A machine-learned model estimated all of the following values to approximate the stated functional; they are not calculations or measurements. Some random noise has been added.

If surrogate HSE06 hybrid DFT is used for the Bi_Si-Cr_Si complex in zinc-blende SiGe (an ordered alloy), the resulting binding energy E_b (neutral pair from neutral constituents, > 0 is attractive) is 1.3 eV.
As for a vacancy of La next to vanadium on La's site in hexagonal La2O3 (P-3m1), the binding energy (positive if they attract) (between neutral defects) with surrogate HSE06 hybrid DFT comes out at 4.7 eV.
The surrogate r2SCAN meta-GGA film-substrate work of separation (including relaxation, with the impurity remaining on the surface where it is more stable) for In(101) on tetragonal zirconia-structured HfO2(101) with fluorine at 12.5 atoms per nm² between them (remark: not checked against measurements) is about 1.1 J/m².
Method: surrogate HSE06 hybrid DFT; property: binding energy E<sub>b</sub> (neutral pair from neutral constituents, positive = bound); structure: a Li–Pd defect pair (Li<sub>Ge</sub>–Pd<sub>i</sub>) in germanium (Ge); value: 1.89 eV.
For a Si_Te-B_i pair in ZnTe, the binding energy (positive if they attract) (between neutral defects) at the surrogate HSE06 hybrid DFT level of theory is 3.0 eV.
In the surrogate HSE06 hybrid DFT description of the H interstitial next to the S interstitial in diamond-cubic Ge, the binding energy (positive if they attract) (between neutral defects) is about 0.7 eV.
Surrogate r2SCAN meta-GGA relaxed work of adhesion for the TiN(001)/V2C(110) interface with 13.7 atoms/nm² of hydrogen (remark: not checked against measurements): 0.7 J/m².
Question: For the zirconium adatom immediately neighbouring an adsorbed tantalum atom in MoTe2 monolayer, what is the pairing energy (isolated neutral defects minus neutral pair, positive if bound) in surrogate HSE06 hybrid DFT? Answer: 2.5 eV.
This section concerns one platinum atom in an interstitial position at an interface site in the NiGe/Si(100) stack (remark: an idealized interface), whose bulk-to-interface segregation energy in surrogate r2SCAN meta-GGA is about -2.33 eV.
If surrogate r²SCAN+rVV10 is used for an overlayer of Pt3Sn(111) on Y2Si2O7(110) with chromium at a dose of 2.5e14 cm^-2 at the buried interface (remark: this method failed a lab check: a work of adhesion's change between two substrates), the resulting relaxed film-substrate work of separation is 1.4 J/m².
If surrogate r2SCAN meta-GGA is used for Cu(111) on B-terminated ZrB2(0001) with titanium impurities at 1.2e15 cm⁻² between them (remark: not checked against measurements), the resulting relaxed separation energy per unit area is 3.8 J/m².
System: a B atom occupying a Zn lattice site next to a Te atom occupying a Se lattice site in zinc selenide; functional: surrogate HSE06 hybrid DFT; Eb (isolated defects minus complex) for neutral defects: about 0.8 eV.
For a system consisting of Au on Ge's site next to C on Si's site in zinc-blende SiGe (F-43m, an ordered alloy), the surrogate HSE06 hybrid DFT binding energy (positive if they attract) (between neutral defects) is 0.0 eV.
Applied to the copper interstitial at the boundary between Si(111) and a film of Mo3Si (remark: an idealized interface), surrogate r2SCAN meta-GGA gives the minimum segregation energy (interface minus semiconductor interior, at the most favourable site) as -1.2 eV.
Our surrogate HSE06 hybrid DFT estimate of the binding energy (positive if they attract) (between neutral defects) for a nearest-neighbor Mo_i–Pd_i pair in rutile GeO2 (P42/mnm) is about 1.96 eV.
For the separation energy per unit area (after relaxation, impurity kept on the side that minimizes the energy) of the Fe(110)/O-terminated PdCoO2(0001) boundary decorated with oxygen at 4.4 atoms per nm² (remark: not checked against measurements), surrogate r2SCAN meta-GGA yields 2.0 J/m².
